Output of a DFT surrogate for known or invented materials

ML-r²SCAN+rVV10 run on LaScS3 (space group Pnma, no. 62) finished: phonon contribution to the Helmholtz free energy (T = 50 K) = 37 meV per atom
ML-r²SCAN+rVV10 run on BeIn2S4 (space group I-42m, no. 121) finished: phonon contribution to the Helmholtz free energy (T = 50 K) = 46 meV per atom
ML-r2SCAN run on Ca4Ta2O9 (space group P21/c, no. 14) finished: phonon contribution to the Helmholtz free energy (T = 50 K) = 62 meV per atom
ML-r2SCAN run on ZnSnAsP (space group R3m, no. 160) finished: phonon contribution to the Helmholtz free energy (T = 50 K) = 33 meV per atom
ML-r²SCAN+rVV10 run on Ba2CaS3 (space group P-3m1, no. 164) finished: phonon contribution to the Helmholtz free energy (T = 50 K) = 28 meV per atom
ML-r2SCAN run on Eu2AlH2CBr3 (space group Pc, no. 7) finished: phonon contribution to the Helmholtz free energy (T = 50 K) = 70 meV per atom
ML-r²SCAN+rVV10 run on RaSb2O4 (space group C2/m, no. 12) finished: phonon contribution to the Helmholtz free energy (T = 50 K) = 51 meV per atom
ML-r2SCAN run on Al4SnO8 (space group C2/m, no. 12) finished: phonon contribution to the Helmholtz free energy (T = 50 K) = 88 meV per atom